## amorphous Hf74Ta19Y7 oxide
ML-r²SCAN with HSE06's shift results
remark: a learned potential made the glass; this method failed a lab check
estimated Tauc gap energy ET: 5.03 eV

## Pu2ScCsO8 (Pm, #6)
ML-r²SCAN results
average electron effective mass: 4.6 m_e

## non-crystalline Ir-Hf (25 at.% Hf, balance Ir)
ML-r²SCAN results
remark: a learned potential made the glass
mass per unit volume: 15.76 g/cc

## Pd(111) on a rutile-structured RuO2(110) substrate
ML-r²SCAN+rVV10 results
remark: this method failed a lab check
interfacial work of separation: 1.88 J/m^2

## YSb3Pb3S (P4/nbm, #125)
ML-r²SCAN+rVV10 results
enthalpy of formation: -0.54 eV/atom

## junction between GaAs and GaAsSb (Sb fraction 0.625) grown on InSb(001)
ML-HSE06 with spin–orbit coupling results
remark: this method failed a lab check
barrier height for holes going from the first layer to the second layer: -0.09 eV

## KNiPuS3 (Cmcm), (011) surface
ML-r²SCAN results
E_surf: 0.44 J/m^2

## Pd4IrNiCo3Zr (Imm2, #44), (130) surface plane
ML-r²SCAN results
electron work function: 4.57 eV